Machine-learning estimates, not calculations

At the surrogate HSE06 level, a nearest-neighbor pair of interstitial N and Be at an Al site in alpha-Al2O3 shows a binding energy for all-neutral constituents of 2.98 eV.

According to ML-HSE06, Hf on the Ti sublattice in the first coordination shell of the F_O substitutional defect in rutile TiO2 has a binding energy of the 0 complex of -0.1 eV.

At the ML-predicted HSE06 level, the F_i defect in the first coordination shell of an extra C atom between lattice sites in wurtzite GaN shows a fixed-charge binding energy (q = -1) of 0.94 eV.

At the ML-HSE06 level, a nearest-neighbor pair of an oxygen vacancy and beryllium on the copper site in cuprite Cu2O shows a binding energy for all-neutral constituents of 0.18 eV.

At the ML-HSE06 level, N on O's site next to W on Ga's site in crystalline InGaZnO4, with Ga and Zn ordered in rows shows an energy lowering upon pairing, N_O(0) + W_Ga(+2) → N_O–W_Ga(+2) of 1.74 eV.

According to ML-predicted HSE06, the Ga_Cd-Nb_Cd complex in zinc-blende CdTe in F-43m has a binding energy for E_F pinned at the conduction band's bottom of 0.05 eV.

At the estimated HSE06 level, the nearest-neighbour pair of Hf at a site normally held by Si and one As atom in place of a host Si atom in α-quartz SiO2 shows a neutral binding energy of 0.35 eV.

At the ML-predicted HSE06 level, a chromium interstitial beside a missing oxygen atom in HfZrO4 in Pc (an ordered alloy) shows a binding energy (positive if they attract) (Fermi level at the host's own trapped hole's level) of -1.01 eV.

According to ML-predicted HSE06, Ta in place of one Zr atom beside a P atom occupying a Zr site in monoclinic ZrO2 in P21/c has a fixed-charge binding energy (q = -2) of 0.62 eV.

At the ML-HSE06 level, the Na_i defect immediately neighbouring the Li_i defect in diamond (C) shows a binding energy associated with Li_i(+1) + Na_i(+1) → Li_i–Na_i(+2) of -0.59 eV.

According to ML-estimated HSE06, the Al_C-B_Si pair in 4H-SiC has a binding energy (attraction positive) for Al_C(+2) + B_Si(-1) → Al_C–B_Si(+1) of 2.62 eV.

According to ML-estimated HSE06, Bi occupying one Si site with the O-on-Si substitution as its nearest neighbour in diamond cubic Si in Fd-3m has a binding energy (positive if they attract) (Fermi level at mid-gap) of 1.46 eV.

According to surrogate HSE06, a nearest-neighbor pair of a C_i interstitial and barium substituting for hafnium in baddeleyite-type HfO2 has a binding energy at E_F = the conduction band's bottom of -0.7 eV.

At the surrogate HSE06 level, the Ta_Ga substitutional defect with the N_As substitutional defect as its nearest neighbour in CuAu-I ordered InGaAs2 in P-4m2 (an ordered alloy) shows a complex binding energy, N_As(0) + Ta_Ga(+1) → N_As–Ta_Ga(+1) of 0.27 eV.

At the estimated HSE06 level, C substituting for La next to substitutional Cl on the O sublattice in A-type La2O3 shows a binding energy of the pair in charge state -5 of 2.19 eV.

According to estimated HSE06, a single Li interstitial directly beside Ga at a site normally held by O in zircon, ZrSiO4 has a fixed-charge binding energy (q = +6) of -1.07 eV.

According to ML-HSE06, the Se-on-P substitution as a nearest neighbour of substitutional Cd on the Ga site in zinc-blende GaP in F-43m has an energy lowering upon pairing, Cd_Ga(-1) + Se_P(+1) → Cd_Ga–Se_P(0) of 0.58 eV.

At the ML-HSE06 level, Al on Si's site next to Zn on Si's site in sinoite (Si2N2O) shows a pair binding energy for a Fermi level at mid-gap of -1.51 eV.

According to estimated HSE06, Ta substituting for In immediately neighbouring a single F atom replacing P in zinc-blende InP in F-43m has a pair binding energy at total charge +2 of 0.73 eV.

According to estimated HSE06, a complex of S replacing a Mo atom and Sb at a Mo site in 2H-MoS2 in P63/mmc has a binding energy (positive if they attract) (S_Mo(0) + Sb_Mo(-1) → S_Mo–Sb_Mo(-1)) of 0.18 eV.

According to ML-predicted HSE06, interstitial Cu next to interstitial Na in diamond-cubic Ge in Fd-3m has a binding energy, neutral complex from neutral partners of 0.09 eV.

According to ML-predicted HSE06, a complex of a C_i interstitial and interstitial H in monoclinic Ga2O3 has a defect-pair binding energy for C_i(0) + H_i(+1) + 2 e⁻ → C_i–H_i(-1) of 0.81 eV.

At the ML-predicted HSE06 level, C on O's site next to W on Sn's site in rutile SnO2 shows a binding energy (positive if they attract) (Fermi level at the valence band's top) of -3.27 eV.

According to ML-HSE06, the Be_In-Mo_In complex in bixbyite In2O3 has a defect-pair binding energy for Be_In(-1) + Mo_In(+2) → Be_In–Mo_In(+1) of 1.04 eV.